# Output of a DFT surrogate for possibly hypothetical materials (not first-principles results)

We ran ML-r2SCAN meta-GGA on SrCuZn2 (R-3m) and found that its largest principal plasma frequency is 6.89 eV.
When HfTiRhP$_{2}$ (I-4m2) is calculated with ML-r2SCAN meta-GGA, the lowest plasmon energy is 20.5 eV.
When Sr$_{3}$In$_{2}$S$_{6}$ (C2/m) is calculated with ML-r2SCAN+rVV10, the constant-volume specific heat capacity at 298 K is 0.374 J/g·K.
When Ni2SnPd (P4nc) is calculated with ML-r2SCAN meta-GGA, the ρλ along the worst axis is 23.2 ×10⁻¹⁶ Ω m².